Source of all values: a machine-learned model estimating the named method's output, not calculations or measurements. Some random noise has been added.

Density functional theory with ML-estimated r2SCAN+rVV10 puts the work of separation after relaxation for an overlayer of Al(111) on SrF2(110) (fluorite structure) with B at 0.64 monolayer coverage at the buried interface (remark: this method failed a lab check: a work of adhesion's change between two substrates) at 0.5 J/m2.
For ErBi (relaxed from COD 1539423) on Si(110) with an extra Al atom between lattice sites at the interface (remark: an idealized interface), the segregation energy (energy change on moving the dopant from inside the semiconductor to its most stable interface site) at the ML-estimated r2SCAN level of theory is about -3.0 eV.
Note that the ML-estimated HSE06 pair stabilization energy (energy saved by combining two neutral defects into a neutral complex) for the 1NN complex of substitutional Sb on the Si site with a single Au atom replacing Zr in ZrSiO4 is about 4.7 eV.
As for a pair of adjacent defects in SiGe, ordered as zinc blende (the real alloy is random) comprising Fe at an interstitial site and S at an interstitial site, the defect-pair binding energy (all species neutral, positive for attraction) with ML-estimated HSE06 comes out at 1.7 eV.
As for one Fe atom in an interstitial position paired with Co at an interstitial site at nearest-neighbour distance in Si (remark: all defects neutral), the binding energy with ML-estimated HSE06 comes out at about 1.4 eV.
For a system consisting of the nearest-neighbour pair of a single Si atom replacing O and an interstitial Cl atom in fluorite CeO2, the ML-estimated HSE06 defect binding energy (pair and separate parts all uncharged, positive means bound) is 0.8 eV.
